{"compound": "Rh3Se2", "space_group": "R32", "method": "ML-r2SCAN+rVV10", "shear modulus of elasticity [GPa]": 64}